Rough figures, taken from calculations and perturbed at random

approximate HSE06 predicts that substitutional yttrium on the hafnium sublattice beside strontium at a hafnium site in HfO2 (Pca21) has a pair binding energy at total charge -3 of -0.43 eV.